Values estimated by a neural network for materials that may not exist

- Pd5B2 on ZnSe(110): ML-r²SCAN with HSE06 band edges (remark: this method failed a lab check) n-type Schottky barrier height 1.01 eV
- C<sub>6</sub>H<sub>4</sub>Zn<sub>2</sub>Te<sub>4</sub> in P2<sub>1</sub>/c, monoclinic: ML-r²SCAN+rVV10 average electron effective mass 1.42 mₑ
- AcMnAl in Pnma, orthorhombic, (0 0 1) slab: ML-RPBE E<sub>ad</sub> of C using RPBE 1.91 eV
- InGaAs (In fraction 0.8125)–InAlAs (In fraction 0.0625) heterointerface (substrate: Cd<sub>0.875</sub>Mg<sub>0.125</sub>S(001)): ML-HSE06+SOC (remark: this method failed a lab check) conduction band offset of the second layer with respect to the first layer 0.80 eV
- amorphous Ge30As12Te29Se29: ML-r²SCAN+rVV10 (remark: a learned potential made the glass) E<sub>form</sub> -0.03 eV atom⁻¹
- GeS in Imm2, (010) surface: ML-r²SCAN+rVV10 E<sub>surf</sub> 0.20 J m-2
- glassy 55.1TeO<sub>2</sub>–24.6P<sub>2</sub>O<sub>5</sub>–20.3Ta<sub>2</sub>O<sub>5</sub> (mol%): ML-r²SCAN+rVV10 (remark: a learned potential made the glass) E<sub>form</sub> -2.08 eV atom⁻¹
- CaMnAl4Te8 in R3m: ML-r²SCAN+rVV10 formation energy per atom -0.61 eV atom⁻¹
- (NO)(SO<sub>2</sub>)(BF<sub>4</sub>) in P-1, triclinic: ML-r²SCANh electronic contribution to the dielectric constant 2.10
- amorphous Ga29As8Te63: ML-r²SCAN+D3 (remark: a learned potential made the glass) predicted electronic band gap ignoring tail states 1.13 eV
- Sr<sub>3</sub>Li<sub>6</sub>Al<sub>6</sub>GaSe<sub>16</sub> in P1, triclinic: ML-r²SCAN formation energy per atom -1.38 eV atom⁻¹
- AlSCl7 in Pc, (010) surface: ML-r²SCAN+rVV10 E<sub>surf</sub> 0.11 J m-2
- Ge27CoSn8S36 in Pm: ML-r²SCAN+rVV10 rigidity modulus 20.1 GPa
- Cr<sub>3</sub>Te<sub>2</sub>O<sub>15</sub> in I-4, tetragonal: ML-HSE predicted E<sub>g</sub> 3.31 eV
- GaBi15O24 in P1: ML-r²SCAN+U K<sub>0</sub> 45.0 GPa
- SiGe (Ge fraction 0.53125)–AlAsSb (Sb fraction 0.125) heterointerface (substrate: Si<sub>0.21875</sub>Ge<sub>0.78125</sub>(001)): ML-HSE06+SOC (remark: this method failed a lab check) valence band offset of the first layer with respect to the second layer 0.50 eV